Estimates, from a fitted model

Columns: ML-estimated ionization potential I_p [electronvolts]; ML-estimated band-gap energy [eV]
BaSnTe3: 5.34, 0.52
BaMnSeF: 4.41, 2.12
GaP2Br9: 7.08, 3.16
KBeAs: 3.35, 1.64
K3Sb2I9 [P-3m1, trigonal]: 5.91, 1.99